amorphous Si71B23Mo6 oxynitride with 53% N / ML-r2SCAN (remark: a learned potential made the glass) / static dielectric constant ε0: 6.45
melt-quenched amorphous ZnAlGeInOx (Zn:Al:Ge:In = 45:24:19:12) / ML-r2SCAN (remark: a learned potential made the glass) / static dielectric constant ε0: 11.1
melt-quenched amorphous TeNbAlOx (Te:Nb:Al = 52:42:6) / ML-r2SCAN (remark: a learned potential made the glass) / static dielectric constant ε0: 23.1
melt-quenched amorphous GaZrOx (Ga:Zr = 68:32) / ML-r2SCAN (remark: a learned potential made the glass) / static dielectric constant ε0: 14.8
melt-quenched amorphous Si-Mg-O-N (cation ratio Si:Mg = 98:2, N/(N+O) = 0.16) / ML-r2SCAN (remark: a learned potential made the glass) / static dielectric constant ε0: 4.56
melt-quenched amorphous Al-Y-Hf-O-N (cation ratio Al:Y:Hf = 45:33:22, N/(N+O) = 0.17) / ML-r2SCAN (remark: a learned potential made the glass) / static dielectric constant ε0: 15.2
melt-quenched amorphous BaPAlBOx (Ba:P:Al:B = 37:23:21:19) / ML-r2SCAN (remark: a learned potential made the glass) / static dielectric constant ε0: 9.1
melt-quenched amorphous AlGeOx (Al:Ge = 63:37) / ML-r2SCAN (remark: a learned potential made the glass) / static dielectric constant ε0: 8.7
melt-quenched amorphous GaZnSnOx (Ga:Zn:Sn = 61:34:5) / ML-r2SCAN (remark: a learned potential made the glass) / static dielectric constant ε0: 12.0
melt-quenched amorphous TaLuAlOx (Ta:Lu:Al = 55:35:10) / ML-r2SCAN (remark: a learned potential made the glass) / static dielectric constant ε0: 15.9
amorphous In66Zn17Al17 oxide / ML-r2SCAN (remark: a learned potential made the glass) / static dielectric constant ε0: 14.5
amorphous B76W17O7 at 2.511 g/cm³ / ML-r2SCAN (remark: a learned potential made the glass) / static dielectric constant ε0: 17.7
melt-quenched amorphous NbAlYOx (Nb:Al:Y = 63:28:9) / ML-r2SCAN (remark: a learned potential made the glass) / static dielectric constant ε0: 17.5
melt-quenched amorphous Sb–Te–Se–S (39 at.% Sb, 11 at.% Te, 39 at.% Se and 11 at.% S) / ML-r2SCAN (remark: a learned potential made the glass) / static dielectric constant ε0: 31.8
amorphous Fe97Hf3 oxide / ML-r2SCAN (remark: a learned potential made the glass) / static dielectric constant ε0: 15.7
melt-quenched amorphous ZnSnInMgOx (Zn:Sn:In:Mg = 36:31:21:12) / ML-r2SCAN (remark: a learned potential made the glass) / static dielectric constant ε0: 14.5
melt-quenched amorphous hafnium zirconium aluminum oxide (Zr/(Hf+Zr+Al) = 0.11, Al/(Hf+Zr+Al) = 0.07) / ML-r2SCAN (remark: a learned potential made the glass) / static dielectric constant ε0: 19.2
amorphous Ta64Te20Se16 / ML-r2SCAN (remark: a learned potential made the glass) / static dielectric constant ε0: 19.1
melt-quenched amorphous WTaGeOx (W:Ta:Ge = 46:42:12) / ML-r2SCAN (remark: a learned potential made the glass) / static dielectric constant ε0: 13.0
melt-quenched amorphous TeTaSiOx (Te:Ta:Si = 72:18:10) / ML-r2SCAN (remark: a learned potential made the glass) / static dielectric constant ε0: 20.0
melt-quenched amorphous Bi-Sn-O-N (cation ratio Bi:Sn = 76:24, N/(N+O) = 0.63) / ML-r2SCAN (remark: a learned potential made the glass) / static dielectric constant ε0: 27.2
melt-quenched amorphous Zr-Sn-O-N (cation ratio Zr:Sn = 60:40, N/(N+O) = 0.2) / ML-r2SCAN (remark: a learned potential made the glass) / static dielectric constant ε0: 22.6
melt-quenched amorphous Hf–Se (11 at.% Hf and 89 at.% Se) / ML-r2SCAN (remark: a learned potential made the glass) / static dielectric constant ε0: 10.3
melt-quenched amorphous ZnGaSiHfOx (Zn:Ga:Si:Hf = 47:27:14:12) / ML-r2SCAN (remark: a learned potential made the glass) / static dielectric constant ε0: 11.8